Estimates, from a fitted model

- Bi0.98Sb0.02 (R-3m, No. 166): ML-estimated rigidity modulus ~ 14 GPa